Machine-learning estimates, not calculations

surrogate HSE06 run on monoclinic HfO2, Fe substituting for Hf paired with Y at a Hf site (remark: shallow levels aren't counted) finished: ε(-2/-3) referenced to the valence band edge = 3.67 eV
surrogate r2SCAN run on SiC (F-43m), interstitial Cu diffusion, 3C, charge 0 finished: migration barrier = 1.48 eV